Surrogate-model predictions for possibly hypothetical materials

[ML-r²SCAN] YCuSnSe3 in Cmcm, orthorhombic, neutral point defect V_{Se}, Se-rich growth conditions: defect formation enthalpy ΔHf = 2.84 eV